{"formula": "ordered Sr₀.₅Ca₀.₅Se", "sg": "R3̄m", "xc": "ML-r2SCAN+rVV10", "elastic constant C13 [GPa]": 33}